Properties predicted by machine learning for possibly hypothetical materials (not calculations):

| formula | space group | case | theory | work function Φ [eV] |
|---|---|---|---|---|
| hexagonal Zr₅Pd₃ intermetallic | P6₃/mcm | (10-12) surface | ML-r²SCAN+rVV10 | 3.87 |